# Properties predicted by machine learning

We ran an ML model of a dielectric-dependent hybrid + SOC on the junction between LaScO3 and LaLu0.5In0.5O3, pseudomorphic on BiScO3(001) (remark: this method failed a lab check) and found that its conduction band lineup (LaIn0.5Lu0.5O3 measured from LaScO3) is 0.1 eV.
When β-Al1.25Ga0.75O3/β-Al0.5Ga1.5O3 on β-Al1.5In0.25Ga0.25O3(001) is calculated with an ML model of a dielectric-dependent hybrid + SOC (remark: this method failed a lab check), the conduction band lineup (β-Al0.5Ga1.5O3 measured from β-Al1.25Ga0.75O3) is -0.8 eV.
We ran an ML model of a dielectric-dependent hybrid + SOC on the junction between PbTiO3 and KNbO3, pseudomorphic on LaAl0.75Sc0.25O3(001) (remark: this method failed a lab check) and found that its conduction band lineup (KNbO3 measured from PbTiO3) is -0.6 eV.
When the junction between β-Al0.25In0.25Ga1.5O3 and β-AlGaO3, pseudomorphic on β-AlIn0.5Ga0.5O3(010) is calculated with an ML model of a dielectric-dependent hybrid + SOC (remark: this method failed a lab check), the conduction band lineup (β-AlGaO3 measured from β-Al0.25In0.25Ga1.5O3) is 1.0 eV.
We ran an ML model of a dielectric-dependent hybrid + SOC on the junction between β-AlGa0.75In0.25O3 and β-Al1.25In0.5Ga0.25O3, pseudomorphic on β-Al0.5In0.25Ga1.25O3(001) (remark: this method failed a lab check) and found that its conduction band lineup (β-Al1.25In0.5Ga0.25O3 measured from β-AlIn0.25Ga0.75O3) is -0.1 eV.
When the junction between β-AlGa0.75In0.25O3 and β-Al0.25In0.25Ga1.5O3, pseudomorphic on β-AlGaO3(−201) is calculated with an ML model of a dielectric-dependent hybrid + SOC (remark: this method failed a lab check), the conduction band lineup (β-Al0.25In0.25Ga1.5O3 measured from β-AlIn0.25Ga0.75O3) is -0.5 eV.
We ran an ML model of a dielectric-dependent hybrid + SOC on Ba0.5Pb0.5Hf0.25Sn0.75O3/Sr0.5Pb0.5Sn0.75Ti0.25O3 on KNbO3(001) (remark: this method failed a lab check) and found that its conduction band lineup (Sr0.5Pb0.5Sn0.75Ti0.25O3 measured from Ba0.5Pb0.5Hf0.25Sn0.75O3) is 0.3 eV.
When SrSnO3/LaScO3 on GdScO3(001) is calculated with an ML model of a dielectric-dependent hybrid + SOC (remark: this method failed a lab check), the conduction band lineup (LaScO3 measured from SrSnO3) is 2.5 eV.
We ran an ML model of a dielectric-dependent hybrid + SOC on the junction between Sr0.5Ba0.5HfO3 and SrHfO3, pseudomorphic on SrZr0.25Sn0.75O3(001) (remark: this method failed a lab check) and found that its conduction band lineup (SrHfO3 measured from Ba0.5Sr0.5HfO3) is 0.4 eV.
When β-Ga2O3/β-Al1.25In0.5Ga0.25O3 on β-Al0.75In0.25GaO3(010) is calculated with an ML model of a dielectric-dependent hybrid + SOC (remark: this method failed a lab check), the conduction band lineup (β-Al1.25In0.5Ga0.25O3 measured from β-Ga2O3) is 0.4 eV.
We ran an ML model of a dielectric-dependent hybrid + SOC on the junction between PbGe0.25Hf0.75O3 and LaScO3, pseudomorphic on K0.5Ag0.5TaO3(001) (remark: this method failed a lab check) and found that its conduction band lineup (LaScO3 measured from PbHf0.75Ge0.25O3) is 2.4 eV.
We ran an ML model of a dielectric-dependent hybrid + SOC on the junction between CaZrO3 and BaTi0.25Zr0.75O3, pseudomorphic on LaInO3(001) (remark: this method failed a lab check) and found that its conduction band lineup (BaZr0.75Ti0.25O3 measured from CaZrO3) is -1.5 eV.
We ran an ML model of a dielectric-dependent hybrid + SOC on the junction between β-In0.5Al1.5O3 and β-Ga0.5Al1.5O3, pseudomorphic on β-Al0.5Ga1.5O3(001) (remark: this method failed a lab check) and found that its conduction band lineup (β-Al1.5Ga0.5O3 measured from β-Al1.5In0.5O3) is 0.5 eV.
When KNbO3/PbSnO3 on BaZr0.75Sn0.25O3(001) is calculated with an ML model of a dielectric-dependent hybrid + SOC (remark: this method failed a lab check), the conduction band lineup (PbSnO3 measured from KNbO3) is 0.4 eV.
When the junction between PbTi0.25Zr0.75O3 and SrSnO3, pseudomorphic on BaTiO3(001) is calculated with an ML model of a dielectric-dependent hybrid + SOC (remark: this method failed a lab check), the conduction band lineup (SrSnO3 measured from PbZr0.75Ti0.25O3) is -0.3 eV.
We ran an ML model of a dielectric-dependent hybrid + SOC on the junction between BaSn0.25Hf0.75O3 and PbHfO3, pseudomorphic on PbSnO3(001) (remark: this method failed a lab check) and found that its conduction band lineup (PbHfO3 measured from BaHf0.75Sn0.25O3) is -1.6 eV.
When the junction between SrTi0.75Sn0.25O3 and BaTiO3, pseudomorphic on BiAl0.75Lu0.25O3(001) is calculated with an ML model of a dielectric-dependent hybrid + SOC (remark: this method failed a lab check), the conduction band lineup (BaTiO3 measured from SrSn0.25Ti0.75O3) is -0.2 eV.
We ran an ML model of a dielectric-dependent hybrid + SOC on the junction between β-AlGa0.75In0.25O3 and β-Al1.25In0.25Ga0.5O3, pseudomorphic on β-Al1.5In0.5O3(001) (remark: this method failed a lab check) and found that its conduction band lineup (β-Al1.25In0.25Ga0.5O3 measured from β-AlIn0.25Ga0.75O3) is 0.1 eV.
We ran an ML model of a dielectric-dependent hybrid + SOC on the junction between Ag0.5K0.5TaO3 and Ag0.5Na0.5TaO3, pseudomorphic on YAlO3(001) (remark: this method failed a lab check) and found that its conduction band lineup (Na0.5Ag0.5TaO3 measured from K0.5Ag0.5TaO3) is 0.2 eV.
We ran an ML model of a dielectric-dependent hybrid + SOC on the junction between Pb0.5Ba0.5HfO3 and Pb0.5Ba0.5SnO3, pseudomorphic on YInO3(001) (remark: this method failed a lab check) and found that its conduction band lineup (Ba0.5Pb0.5SnO3 measured from Ba0.5Pb0.5HfO3) is -1.5 eV.
When the junction between LaLu0.25Al0.75O3 and K0.5Ag0.5Ta0.5Nb0.5O3, pseudomorphic on Ba0.5Sr0.5TiO3(001) is calculated with an ML model of a dielectric-dependent hybrid + SOC (remark: this method failed a lab check), the conduction band lineup (K0.5Ag0.5Ta0.5Nb0.5O3 measured from LaAl0.75Lu0.25O3) is -2.9 eV.
When β-Al0.75In0.5Ga0.75O3/β-Ga2O3 on β-Al0.25Ga1.75O3(010) is calculated with an ML model of a dielectric-dependent hybrid + SOC (remark: this method failed a lab check), the conduction band lineup (β-Ga2O3 measured from β-Al0.75In0.5Ga0.75O3) is 0.1 eV.
We ran an ML model of a dielectric-dependent hybrid + SOC on the junction between LaYO3 and LaScO3, pseudomorphic on SrSnO3(001) (remark: this method failed a lab check) and found that its conduction band lineup (LaScO3 measured from LaYO3) is -0.7 eV.
When the junction between Bi0.5La0.5AlO3 and SrSnO3, pseudomorphic on LaScO3(001) is calculated with an ML model of a dielectric-dependent hybrid + SOC (remark: this method failed a lab check), the conduction band lineup (SrSnO3 measured from La0.5Bi0.5AlO3) is -0.6 eV.
When Ba0.5Ca0.5TiO3/PbZrO3 on SrTiO3(001) is calculated with an ML model of a dielectric-dependent hybrid + SOC (remark: this method failed a lab check), the conduction band lineup (PbZrO3 measured from Ba0.5Ca0.5TiO3) is 0.5 eV.
When PbZr0.5Ti0.5O3/Ba0.5Pb0.5SnO3 on AgNbO3(001) is calculated with an ML model of a dielectric-dependent hybrid + SOC (remark: this method failed a lab check), the conduction band lineup (Ba0.5Pb0.5SnO3 measured from PbZr0.5Ti0.5O3) is -0.8 eV.
When the junction between PbHfO3 and CaTiO3, pseudomorphic on BaZr0.75Sn0.25O3(001) is calculated with an ML model of a dielectric-dependent hybrid + SOC (remark: this method failed a lab check), the conduction band lineup (CaTiO3 measured from PbHfO3) is -0.5 eV.
We ran an ML model of a dielectric-dependent hybrid + SOC on NaTaO3/NaSbO3 on Na0.5Ag0.5Ta0.5Nb0.5O3(001) (remark: this method failed a lab check) and found that its conduction band lineup (NaSbO3 measured from NaTaO3) is -1.6 eV.
When SrGeO3/CaZrO3 on KNbO3(001) is calculated with an ML model of a dielectric-dependent hybrid + SOC (remark: this method failed a lab check), the conduction band lineup (CaZrO3 measured from SrGeO3) is 3.6 eV.
When the junction between KTaO3 and LaY0.25Al0.75O3, pseudomorphic on SrZr0.25Ti0.75O3(001) is calculated with an ML model of a dielectric-dependent hybrid + SOC (remark: this method failed a lab check), the conduction band lineup (LaAl0.75Y0.25O3 measured from KTaO3) is 2.6 eV.
When the junction between Ba0.5Pb0.5Hf0.25Sn0.75O3 and LaGa0.5Al0.5O3, pseudomorphic on KTaO3(001) is calculated with an ML model of a dielectric-dependent hybrid + SOC (remark: this method failed a lab check), the conduction band lineup (LaAl0.5Ga0.5O3 measured from Ba0.5Pb0.5Hf0.25Sn0.75O3) is 1.2 eV.
We ran an ML model of a dielectric-dependent hybrid + SOC on the junction between AgNbO3 and KTaO3, pseudomorphic on BaTiO3(001) (remark: this method failed a lab check) and found that its conduction band lineup (KTaO3 measured from AgNbO3) is 0.6 eV.